Learned estimates of DFT results for known or invented materials (not simulated directly).

[ML-DFT (r2SCAN)] Ba2Ca4Zn6Ni3 (I4/mcm): estimated band gap = 0.00 eV
[ML-DFT (r2SCAN)] K2C2 (P-62m): estimated band gap = 3.71 eV